Estimated by a model fitted to DFT

{"compound": "α-quartz SiO2", "system": "complex of a single Be interstitial and Cd substituting for Si at nearest-neighbour separation", "method": "estimated HSE06", "binding energy in the neutral charge state [eV]": 9.2}
{"compound": "InGaZnO4", "space_group": "P2/m", "system": "nearest-neighbour pair of a single Co interstitial and substitutional F on the O site, an ordered alloy", "method": "ML-HSE06", "binding energy (positive if they attract) (Fermi level at the valence band's top) [eV]": -1.02}
{"compound": "wurtzite ZnO", "system": "Nb on the Zn sublattice paired with substitutional Lu on the Zn site at nearest-neighbour distance", "method": "ML-predicted HSE06", "energy gain upon Lu_Zn(+1) + Nb_Zn(+2) → Lu_Zn–Nb_Zn(+3) [eV]": -0.79}
{"compound": "sinoite (Si2N2O)", "system": "substitutional C on the N site in the first coordination shell of Fe at a site normally held by Si", "method": "estimated HSE06", "stabilization energy of the pair in C_N(+1) + Fe_Si(0) → C_N–Fe_Si(+1) [eV]": 0.86}
{"compound": "c-BAs", "system": "nearest-neighbor pair of interstitial H and an Y_B substitution", "method": "surrogate HSE06", "neutral complex dissociation energy [eV]": 0.4}
{"compound": "bulk 2H-WS2", "system": "complex of gallium substituting for tungsten and a Sn_W substitution", "method": "estimated HSE06", "defect-pair binding energy for Ga_W(-1) + Sn_W(-1) → Ga_W–Sn_W(-2) [eV]": -0.14}
{"compound": "bixbyite Sc2O3", "system": "La_Sc substitutional defect immediately neighbouring the Cl interstitial", "method": "estimated HSE06", "energy lowering upon pairing, La_Sc(0) + Cl_i(-1) → La_Sc–Cl_i(-1) [eV]": 0.51}
{"compound": "monoclinic ZrO2", "space_group": "P21/c", "system": "substitutional Li on the Zr site and a single N atom replacing O on neighbouring sites", "method": "estimated HSE06", "complex binding energy for total charge +2 [eV]": 4.01}
{"compound": "rutile GeO2", "system": "Y_Ge-Cl_i pair", "method": "estimated HSE06", "binding energy (positive if they attract) (Y_Ge(-1) + Cl_i(+1) → Y_Ge–Cl_i(0)) [eV]": 0.94}
{"compound": "bixbyite Y2O3", "system": "Si at a site normally held by Y and the Mn-on-Y substitution on neighbouring sites", "method": "ML-predicted HSE06", "fixed-charge binding energy (q = +2) [eV]": 0.43}
{"compound": "ferroelectric orthorhombic HfO2", "system": "one Te atom in place of a host O atom as a nearest neighbour of one Co atom in an interstitial position", "method": "estimated HSE06", "binding energy for Te_O(+1) + Co_i(+2) → Te_O–Co_i(+3) [eV]": 0.5}
{"compound": "wurtzite GaN", "space_group": "P63mc", "system": "C on N's site next to Zr on Ga's site", "method": "ML-estimated HSE06", "complex binding energy with E_F at the conduction band's bottom [eV]": 0.5}
{"compound": "hexagonal La2O3", "space_group": "P-3m1", "system": "O_i defect and the Be_i defect on neighbouring sites", "method": "estimated HSE06", "binding energy in the neutral charge state [eV]": 4.52}
{"compound": "α-Al2O3", "system": "Be on Al's site next to Y on Al's site", "method": "surrogate HSE06", "complex binding energy for total charge 0 [eV]": 0.51}
{"compound": "tetragonal SrTiO3", "space_group": "I4/mcm", "system": "substitutional Mg on the Sr site directly beside a single Lu atom replacing Ti", "method": "ML-HSE06", "binding energy evaluated at the host's own trapped hole's level [eV]": 0.25}
{"compound": "hafnon, HfSiO4", "system": "nearest-neighbor pair of substitutional chlorine on the oxygen sublattice and bromine replacing an oxygen atom", "method": "ML-estimated HSE06", "energy lowering upon pairing, Br_O(+2) + Cl_O(+1) → Br_O–Cl_O(+3) [eV]": -0.29}
{"compound": "sphalerite (zinc sulfide)", "system": "fluorine interstitial defect paired with a vanadium interstitial defect", "method": "surrogate DFT-HSE06", "binding energy (positive if they attract) (F_i(-1) + vanadium_i(+2) → F_i–vanadium_i(+1)) [eV]": 1.21}
{"compound": "fluorite CaF2", "system": "nearest-neighbour pair of P at a site normally held by F and one Re atom in place of a host Ca atom", "method": "ML-predicted HSE06", "pair binding energy for a Fermi level at the conduction band's bottom [eV]": 0.26}
{"compound": "zinc-blende GaSb", "space_group": "F-43m", "system": "nearest-neighbor pair of a F_i interstitial and a Be_Ga substitution", "method": "ML-estimated HSE06", "binding energy with the Fermi level at the valence band's top [eV]": 0.49}
{"compound": "zinc-blende GaAs", "system": "Zn on the Ga site beside Na at a Ga site", "method": "ML-estimated HSE06", "binding energy (positive if they attract) (Na_Ga(0) + Zn_Ga(-1) + h⁺ → Na_Ga–Zn_Ga(0)) [eV]": 0.3}
{"compound": "β-Ga2O3", "system": "substitutional Y on the Ga site and Sc substituting for Ga side by side", "method": "ML-estimated HSE06", "binding energy of the pair in charge state 0 [eV]": 0.05}
{"compound": "silicon", "system": "Pd on Si's site next to interstitial Cl", "method": "ML-predicted HSE06", "stabilization energy of the pair in Pd_Si(-1) + Cl_i(0) → Pd_Si–Cl_i(-1) [eV]": 1.34}
{"compound": "zinc-blende InP", "system": "nearest-neighbor pair of a H_i interstitial and Ga in place of one P atom", "method": "ML-predicted HSE06", "binding energy when E_F lies at the valence band's top [eV]": 0.18}
{"compound": "rutile TiO2", "space_group": "P42/mnm", "system": "Ti vacancy paired with a Cr_i interstitial", "method": "ML-HSE06", "pair binding energy at total charge +3 [eV]": 1.21}
{"compound": "β-Si3N4", "space_group": "P63/m", "system": "single Ti atom replacing Si in the first coordination shell of Te occupying one N site", "method": "surrogate HSE06", "energy gain upon Te_N(+1) + Ti_Si(0) → Te_N–Ti_Si(+1) [eV]": 0.53}
{"compound": "germanium", "system": "Sb_Ge substitution next to a Cl_i interstitial", "method": "ML-HSE06", "complex binding energy with E_F at the conduction band's bottom [eV]": 0.34}
{"compound": "rutile SnO2", "system": "Se at a site normally held by O in the first coordination shell of Na on the Sn sublattice", "method": "ML-estimated HSE06", "reaction energy gain for Na_Sn(0) + Se_O(+2) → Na_Sn–Se_O(+2) [eV]": 4.87}
{"compound": "zinc-blende SiGe", "system": "Ga at a site normally held by Ge paired with Na on the Ge sublattice at nearest-neighbour distance, an ordered alloy", "method": "ML-predicted HSE06", "binding energy (positive if they attract) (between neutral defects) [eV]": 0.65}
{"compound": "C", "space_group": "Fd-3m", "system": "substitutional As on the C site with one O atom in an interstitial position as its nearest neighbour", "method": "ML-HSE06", "binding energy (attraction positive) for As_C(+1) + O_i(-2) → As_C–O_i(-1) [eV]": 2.92}
{"compound": "3C-SiC", "system": "Ti on C's site next to interstitial H", "method": "ML-predicted HSE06", "binding energy (positive if they attract) (Fermi level at mid-gap) [eV]": 1.07}
{"compound": "wurtzite AlN", "system": "As on N's site next to interstitial N", "method": "surrogate HSE06", "binding energy (positive if they attract) (As_N(0) + N_i(0) → As_N–N_i(0)) [eV]": 0.61}
{"compound": "alpha-SnO", "space_group": "P4/nmm", "system": "single Cu interstitial next to a single O vacancy", "method": "estimated HSE06", "binding energy with pair and constituents neutral [eV]": 0.82}